Surrogate-model predictions for possibly hypothetical materials (not simulated directly):

At the ML-r²SCAN+rVV10 level, amorphous Ta35Ge34Nb31 oxide (remark: a learned potential made the glass) shows a Young's modulus of elasticity of 69 GPa. At the ML-r²SCAN+rVV10 level, amorphous Si43Mo41Zr16 oxide (remark: a learned potential made the glass) shows a Young's modulus of elasticity of 52 GPa. At the ML-r²SCAN level, amorphous Ni0.07B0.35P0.58 (remark: a learned potential made the glass; the modulus is about 15% above a fully relaxed glass's) shows a Young's modulus of elasticity of 104 GPa. According to ML-r²SCAN+rVV10, amorphous Zr51Co25Ta24 oxide (remark: a learned potential made the glass) has a Young's modulus of elasticity of 119 GPa. According to ML-r²SCAN+rVV10, amorphous Ti0.65Nb0.2Bi0.15O2.02 (remark: a learned potential made the glass) has a Young's modulus of elasticity of 100 GPa. According to ML-r²SCAN+rVV10, amorphous Mo0.93N0.07 (2.439 g/cm3) (remark: a learned potential made the glass) has a Young's modulus of elasticity of 211 GPa. According to ML-r²SCAN+rVV10, amorphous Ge0.21Te0.51Se0.23S0.05 (remark: a learned potential made the glass) has a Young's modulus of elasticity of 18 GPa. According to ML-r²SCAN+rVV10, amorphous Sn42In26Li18Ni14 oxide (remark: a learned potential made the glass) has a Young's modulus of elasticity of 113 GPa. According to ML-r²SCAN+rVV10, amorphous C64B28N8 at 3.048 g/cm³ (remark: a learned potential made the glass) has a Young's modulus of elasticity of 593 GPa. According to ML-r²SCAN, amorphous Co0.66Al0.16Ti0.11Hf0.07 (remark: a learned potential made the glass; the modulus is about 15% above a fully relaxed glass's) has a Young's modulus of elasticity of 146 GPa. At the ML-r²SCAN level, amorphous Nb0.54Co0.26Ti0.2 (remark: a learned potential made the glass; the modulus is about 15% above a fully relaxed glass's) shows a Young's modulus of elasticity of 111 GPa. According to ML-r²SCAN+rVV10, amorphous Zr84Co16 oxide (remark: a learned potential made the glass) has a Young's modulus of elasticity of 135 GPa. According to ML-r²SCAN+rVV10, amorphous Si74Al20B6 oxynitride with 45% N (remark: a learned potential made the glass) has a Young's modulus of elasticity of 153 GPa. According to ML-r²SCAN+rVV10, amorphous Si0.72O0.07H0.21 (2.123 g/cm3) (remark: a learned potential made the glass) has a Young's modulus of elasticity of 81 GPa. According to ML-r²SCAN+rVV10, amorphous Zn0.5In0.23Te0.18W0.09O1.48 (remark: a learned potential made the glass) has a Young's modulus of elasticity of 76 GPa. According to ML-r²SCAN+rVV10, amorphous Ge0.25Sb0.22S0.53 (remark: a learned potential made the glass) has a Young's modulus of elasticity of 24 GPa.